ML-r2SCAN meta-GGA predicts that the a-SiO<sub>2</sub>/a-HfO<sub>2</sub> heterostructure with a ternary oxide interlayer of 50 cation% Ce and 50 cation% In (remark: a learned potential made the glass; this method failed a lab check; the HfO2 is largely crystalline) has a ΔV<sub>T</sub> of -0.341 V.

ML-r2SCAN meta-GGA gives amorphous SiO2/HfO2 with an oxide layer of 50% Te and 50% Zr (remark: a learned potential made the glass; this method failed a lab check; the HfO2 is largely crystalline) a ΔV<sub>T</sub> of -0.512 V.

ML-r2SCAN meta-GGA predicts that amorphous SiO2/HfO2 with an oxide layer of 75% Ga and 25% Li (remark: a learned potential made the glass; this method failed a lab check; the HfO2 is largely crystalline) has a ΔV<sub>T</sub> of -0.296 V.

ML-r2SCAN meta-GGA gives amorphous SiO2/HfO2 with an oxide layer of Tm (remark: a learned potential made the glass; this method failed a lab check; the HfO2 is largely crystalline) a ΔV<sub>T</sub> of -0.244 V.